Surrogate-model predictions for possibly hypothetical materials.

Compound; Space group; Functional; Electron effective mass for density of states calculations [m₀]
monoclinic Mn1 Rb2 Sb2 Se6; C2/m; ML-r2SCAN+rVV10; 0.9
orthorhombic Bi1 Cd3 Cl3 O3; Pnma; ML-r2SCAN; 0.8